Estimated by a model fitted to DFT

formula, theory, remark, result
lead sulfide (100) with a barium zincate (10-12) overlayer, ML-estimated r²SCAN+rVV10, -, separation work 1.1 J/m²
silver pertechnetate (112) with a copper(110) overlayer, ML-estimated r²SCAN+rVV10, this method failed a lab check: work of separation, separation work 1.48 J/m²
yttrium diboride (11-20) with a SrAg5(0001) overlayer, ML-estimated r²SCAN+rVV10, -, separation work 2.13 J/m²
RbErS2(10-14) with a molybdenum trioxide (100) overlayer, ML-estimated r²SCAN+rVV10, -, separation work 0.47 J/m²
Pnma Pt3Ge2(101) on P63/mmc Ti(0001), ML-estimated r²SCAN+rVV10, -, separation work 4.35 J/m²
Pm-3m Ba3SnO(100) on Fm-3m Rh2P(100), ML-estimated r²SCAN+rVV10, -, separation work 2.69 J/m²
I4/mmm TiAl3(112) on Fm-3m LaH2(110), ML-estimated r²SCAN+rVV10, -, separation work 1.33 J/m²
cubic gallium nitride (111)B with an osmium(0001) overlayer, ML-estimated r²SCAN+rVV10, this method failed a lab check: work of separation, separation work 3.26 J/m²
Pm-3m PdCu3(110) on I41/amd Sn(110), ML-estimated r²SCAN+rVV10, -, separation work 2.67 J/m²
niobium disilicide (10-10) with a rhodium monotelluride (10-10) overlayer, ML-estimated r²SCAN+rVV10, -, separation work 2.11 J/m²
sodium(110) with a niobium gallium carbide (10-10) overlayer, ML-estimated r²SCAN+rVV10, -, separation work 0.91 J/m²
V(110) on Li2O(110) (antifluorite structure), ML-estimated r²SCAN+rVV10, this method failed a lab check: a work of adhesion's change between two substrates, ideal work of separation (W_sep) 1.59 J/m²
rhombohedral indium monoselenide (0001) with a tantalum disilicide (0001) overlayer, ML-estimated r²SCAN+rVV10, this method failed a lab check: work of separation, separation work 0.67 J/m²
YMg(100) with an iridium(111) overlayer, ML-estimated r²SCAN+rVV10, -, separation work 4.34 J/m²
Ta4AlC3(0001) with a copper dialuminide (110) overlayer, ML-estimated r²SCAN+rVV10, -, separation work 3.85 J/m²
niobium(110)/magnesium carbonate (10−14) (calcite structure), ML-estimated r²SCAN+rVV10, this method failed a lab check: a work of adhesion's change between two substrates, ideal work of separation (W_sep) 0.75 J/m²